Predictions of a model fitted to DFT.

Calculations on La31Cr (Pm-3m) with ML-r²SCAN yield a modulus of rigidity (G) of 14 GPa. With ML-r2SCAN+rVV10 with HSE06 band edges, we obtain for R-3m RbLuS2(10-14) on C2/m As2Te3(001) a valence-band offset (RbLuS2 minus As2Te3) of -0.8 eV. With ML-r²SCAN, we obtain for Pd2TcS6 (P-31m) a compression modulus of 40 GPa. Calculations on the (10-1) surface of Er3Zr21B20N14 (Cm) with ML-r²SCAN yield a surface energy of 2.2 J m⁻². With ML-HSE, we obtain for a scandium atom occupying a zinc lattice site in cubic zinc nitride (Ia-3) (remark: further charges may be stable) a (+/0) level relative to the valence band maximum of 0.9 eV. Calculations on Fr3RbNi4F12 (P1) with ML-r2SCAN+U (remark: without LO-TO splitting) yield an ω_max(Γ) of 488 cm^-1. Calculations on the Ba0.5Sr0.5Hf0.25Ge0.75O3–CaSnxGe1−xO3 (x = 0.75) heterointerface (substrate: BaTiO3(001)) with an ML model of a dielectric-dependent hybrid with spin–orbit coupling (remark: this method failed a lab check) yield a valence-band offset (Ba0.5Sr0.5Hf0.25Ge0.75O3 minus CaSn0.75Ge0.25O3) of 0.6 eV. With ML-r2SCAN+rVV10 with HSE06 band edges, we obtain for the hcp Os(10-11)/rhombohedral RhF3(01-12) interface (remark: this method failed a lab check) an n-type Schottky barrier height of 1.6 eV.